Surrogate-model predictions

1. wurtzite AlN, C interstitial as a nearest neighbour of Be substituting for Al: ML-predicted HSE06 (remark: shallow levels aren't counted) +3/+1 ionization level above the VBM 1.43 eV
2. 2H-WS2, complex of substitutional rhenium on the tungsten sublattice and a missing tungsten atom: surrogate HSE06 (remark: shallow levels aren't counted) ε(-2/-3) referenced to the valence band edge 1.5 eV
3. sinoite (Si2N2O), carbon atom occupying a silicon site next to sodium at a silicon site: estimated HSE06 (remark: shallow levels aren't counted) transition level for 0/-1 relative to the VBM 1.49 eV
4. m-ZrO2, Ga on Zr's site next to interstitial Na: ML-estimated HSE06 (remark: shallow levels aren't counted) energy of the +1/0 transition above the valence band top 0.58 eV
5. β-Ga2O3, extra Ga atom between lattice sites immediately neighbouring a single Ga interstitial: estimated HSE06 (remark: shallow levels aren't counted) ε(+2/0) − E_V 4.02 eV
6. baddeleyite-type HfO2, nearest-neighbour pair of B occupying one Hf site and the Sr_Hf substitutional defect: ML-predicted HSE06 (remark: shallow levels aren't counted) 0/-1 level, VBM-referenced 0.85 eV
7. HfZrO4 (space group Pc), Al_Zr-V_Hf pair, an ordered alloy: estimated HSE06 (remark: shallow levels aren't counted) ε(-3/-5) − E_V 2.19 eV
8. zinc-blende GaAs (space group F-43m), Be_i defect and an interstitial Li atom on neighbouring sites: surrogate HSE06 (remark: shallow levels aren't counted) transition level above valence band (+3/+1) 0.58 eV
9. crystalline InGaZnO4, with Ga and Zn ordered in rows, indium substituting for oxygen paired with a niobium atom occupying a zinc site: estimated HSE06 (remark: shallow levels aren't counted) E(+8/+6) − E_VBM 0.48 eV
10. diamond cubic Si (space group Fd-3m), phosphorus replacing a silicon atom next to interstitial lithium: ML-predicted HSE06 (remark: shallow levels aren't counted) +2/0 charge-state transition energy above the VBM 0.87 eV
11. 4H-SiC, B on the C site next to an extra, interstitial N atom: ML-predicted HSE06 (remark: shallow levels aren't counted) (-1/-2) level measured from the valence band maximum 2.86 eV
12. wurtzite GaN, C_i interstitial next to a Cr_i interstitial: surrogate HSE06 (remark: shallow levels aren't counted) position of the +2/+1 level above the VBM 1.53 eV